Neural-network predictions for materials that may not exist (not first-principles results).

## ReTi5La8O24 (R-3, no. 148)
ML-r2SCAN+U and HSE06 results
strongest infrared line wavenumber: 256 1/cm

## Cs6OCl4 (R-3c, no. 167)
ML-r2SCAN+rVV10 and r2SCAN results
strongest infrared line wavenumber: 204 1/cm

## Y6Sr2BaSe12 (P4/mcc, no. 124)
ML-r²SCAN results
strongest infrared line wavenumber: 152 1/cm

## Zn3BeTe4 (I-42m, no. 121)
ML-r2SCAN+rVV10 and r2SCAN results
strongest infrared line wavenumber: 417 1/cm

## AuNa3S (P63/mmc, no. 194)
ML-r2SCAN+rVV10 and r2SCAN results
strongest infrared line wavenumber: 232 1/cm

## Al2GeO (I-42d, no. 122)
ML-r²SCAN results
strongest infrared line wavenumber: 434 1/cm

## ZnMgSi2P4 (I-4, no. 82)
ML-r²SCAN results
strongest infrared line wavenumber: 480 1/cm

## Th5Cu2P8Se20 (P42/m)
ML-r2SCAN+rVV10 and r2SCAN results
strongest infrared line wavenumber: 353 1/cm